Estimated by a model fitted to DFT

ML-r2SCAN+rVV10 run on Cmc21 MoP2(111) with a P6/mmm ScB2(11-20) overlayer finished: interfacial work of separation = 3.03 J/m2
ML-r2SCAN+rVV10 run on I41/amd MoB(001) with a P4/mmm PdHg(101) overlayer finished: interfacial work of separation = 2.6 J/m2
ML-r2SCAN+rVV10 run on Pm-3n Nb3Sn(111) with a Pm-3m YAg(111) overlayer finished: interfacial work of separation = 2.71 J/m2
ML-r2SCAN+rVV10 run on R-3 ZnPtF6(01-12) with a P63/mmc Cr2AlC(0001) overlayer (remark: this method failed a lab check: work of separation) finished: interfacial work of separation = 3.56 J/m2
ML-r2SCAN+rVV10 run on Pm-3m TiTc(111) with a Cmcm VB(010) overlayer finished: interfacial work of separation = 5.45 J/m2
ML-r2SCAN+rVV10 run on R-3m Bi2GeTe4(0001) with a Fm-3m SrSe(100) overlayer finished: interfacial work of separation = 0.3 J/m2
ML-r2SCAN+rVV10 run on Pnma LaLuO3(100) with a Pm-3m Ti3AlN(110) overlayer (remark: this method failed a lab check: work of separation) finished: interfacial work of separation = 2.39 J/m2
ML-r2SCAN+rVV10 run on I4/mmm SrGa4(103) on F-43m CuI(100) (remark: this method failed a lab check: work of separation) finished: interfacial work of separation = 0.68 J/m2
ML-r2SCAN+rVV10 run on Imma BaAg2(011) with a P63/mmc Ti2InN(10-10) overlayer finished: interfacial work of separation = 0.9 J/m2
ML-r2SCAN+rVV10 run on P63/mmc AuSn(0001) with a Pm-3n V3Sn(111) overlayer finished: interfacial work of separation = 3.09 J/m2
ML-r2SCAN+rVV10 run on Pnma PrScO3(100) with a Fm-3m Rh(100) overlayer (remark: this method failed a lab check: work of separation) finished: interfacial work of separation = 2.13 J/m2
ML-r2SCAN+rVV10 run on Pnma Ca3AsN(100) with an Immm LiC(101) overlayer finished: interfacial work of separation = 1.14 J/m2
ML-r2SCAN+rVV10 run on R-3m HgIn(01-12) with an I41md TaP(103) overlayer finished: interfacial work of separation = 1.25 J/m2
ML-r2SCAN+rVV10 run on Pm-3m TbHg(111) with a Fm-3m LaMg3(111) overlayer finished: interfacial work of separation = 2.56 J/m2
ML-r2SCAN+rVV10 run on Pm-3m Ti3InN(100) with a Pm-3m LaPd3(111) overlayer finished: interfacial work of separation = 2.58 J/m2
ML-r2SCAN+rVV10 run on R3c BiAlO3(11-20) with a Pa-3 PdSb2(110) overlayer (remark: this method failed a lab check: work of separation) finished: interfacial work of separation = 1.05 J/m2